Approximate values from a learned model for real and hypothetical materials (not calculations)

At the ML-r2SCAN+rVV10 level, RbZn(NO3)F2 (P6_3/mmc) shows a m_e* of 4 m_e.

According to ML-HSE06 with spin-orbit coupling where it matters, over all directions, ScGa2N3 (I4/mmm) has a m_e* of 0.3 m_e.

At the ML-r2SCAN+U level, Ti7V8BO28 (P1) shows a m_e* of 12 m_e.

At the ML-r2SCAN+rVV10 level, Rb3Tl2InCl6 (C2/m) shows a m_e* of 0.6 m_e.

According to ML-DFT (r2SCAN), Pb3Sb4O9 (R3) has a m_e* of 1.3 m_e.

At the ML-DFT (r2SCAN) level, Bi2S2ClO8F (C2/m) shows a m_e* of 1.0 m_e.

At the ML-DFT (r2SCAN) level, CsNa2Ca3H9 (R-3m) shows a m_e* of 0.6 m_e.

At the ML-r2SCAN+rVV10 level, LiLuTe2 (R-3m) shows a m_e* of 0.4 m_e.

At the ML-DFT (r2SCAN) level, Ba3AlF9 (Pnma) shows a m_e* of 0.6 m_e.

According to ML-r2SCAN+rVV10, FrBa8Mg4AgP8 (P2_1/m) has a m_e* of 0.8 m_e.

At the ML-r2SCAN+rVV10 level, CdSnI6 (R3) shows a m_e* of 0.7 m_e.

According to ML-r2SCAN+rVV10, SnCl4·2H2O (Pbcn) has a m_e* of 0.7 m_e.

According to ML-r2SCAN+rVV10, CsAuUS3 (Cmcm) has a m_e* of 4 m_e.

According to ML-r2SCAN+rVV10, KAgLaBr5 (P31) has a m_e* of 18 m_e.

According to ML-DFT (r2SCAN), Zr2Ge6TeN10 (P2_1) has a m_e* of 0.9 m_e.

According to ML-r2SCAN+rVV10, K4Hg2PoSe (P2_1) has a m_e* of 0.5 m_e.